Estimates, from a fitted model

For each compound: ML-estimated hardness [GPa]; ML-estimated thermal conductivity λ [W/m·K]; ML-estimated polycrystalline Young's modulus [GPa]; ML-estimated formation energy [eV/atom]
Nb₃Si₂ 13.7 24.6 300 -0.67
Pt₅.₄₇Rh₀.₅₃ 0.91 50 180 0.03
YbIr₂P₂ (space group #139) 9.2 8.2 160 -1.00
Ir₀.₉₉₃Pt₀.₀₀₉Os₀.₀₁Sb₀.₉₈₉S₀.₉₉₃ 13.0 9.7 230 -0.60
Ta₃Cu₇Se₁₀ 2.61 3.29 52 -0.59
SbS 1.00 1.44 37 -0.27
Cu12Bi4S13 1.76 0.54 38 -0.32
Li22HoP3Se20 1.70 1.25 39 -1.20